Machine-learning estimates for possibly hypothetical materials (not calculations):

[ML-r²SCAN+rVV10] a-La₀.₄₁Zr₀.₂₉Hf₀.₂₁Sc₀.₀₉O₁.₇₅ (remark: a learned potential made the glass): mass density (ρ) = 6.5 g/cm³
[ML-r²SCAN+rVV10] a-Sb₀.₄₁Te₀.₂₂S₀.₃₇ (remark: a learned potential made the glass): mass density (ρ) = 4.9 g/cm³
[ML-r²SCAN+rVV10] a-Sn₀.₆₇Zn₀.₁₄Ga₀.₁₂Si₀.₀₇O₁.₈ (remark: a learned potential made the glass): mass density (ρ) = 6.1 g/cm³
[ML-r²SCAN+rVV10] a-AlZrOxNy (Al:Zr = 72:28, O:N = 50:50) (remark: a learned potential made the glass): mass density (ρ) = 3.9 g/cm³
[ML-r²SCAN+rVV10] a-W₀.₈Al₀.₂O₂.₇ (remark: a learned potential made the glass): mass density (ρ) = 5.0 g/cm³
[ML-DFT-r2SCAN] a-Fe₀.₇₇Ga₀.₀₄B₀.₁₂C₀.₀₇ (remark: a learned potential made the glass): mass density (ρ) = 7.4 g/cm³
[ML-r²SCAN+rVV10] amorphous Y48Al34Si18 oxide (remark: a learned potential made the glass): mass density (ρ) = 4.1 g/cm³
[ML-r²SCAN+rVV10] amorphous La50Ta36Al14 oxide (remark: a learned potential made the glass): mass density (ρ) = 6.7 g/cm³